NiAsPd; ML-estimated thermal conductivity; 0.073 W/(cm K)
Zn0.83Mg0.17Se -> ML-estimated thermal conductivity: 9.8 W m⁻¹ K⁻¹
Zr0.18Ti0.82CoSb exhibits an ML-estimated room-temperature thermal conductivity of 12.3 W/m·K.
As discussed, the ML-estimated thermal conductivity k of WZrLi2O6 is 3.31 W/mK.